crystal	space group	functional	estimated bandgap energy [eV]
HfZr4Sc6Pa10Co5	P4/nbm	ML-DFT (r2SCAN)	0.0
monoclinic HfPd₂Cu₈Al	Cm	ML-DFT (r2SCAN)	0.0